Estimated by a model fitted to DFT

Within ML-estimated r2SCAN+rVV10, Ba(110) in contact with Ta-ended CuAl2-type Ta2B(001) (remark: this method has passed no lab check, and failed one on pairs that react) is found to have a reversible work per unit area to separate the interface into two free surfaces of 1.9 J/m2.
W(110) in contact with Re-ended rhenium diboride-type ReB2(0001) was studied in ML-estimated r2SCAN+rVV10 (remark: this method has passed no lab check, and failed one on pairs that react), where its reversible work per unit area to separate the interface into two free surfaces equals 6.9 J/m2.
the Sb(0001) (R-3m)/LiZn(111) (Fd-3m) interface was studied in ML-estimated r2SCAN+rVV10, where its work per unit area to separate the interface into two free surfaces equals 1 J/m2.
P4/mbm Hf3Ge2(111) on Pm-3m MgAu(110) was studied in ML-estimated r2SCAN+rVV10, where its work per unit area to separate the interface into two free surfaces equals 2.4 J/m2.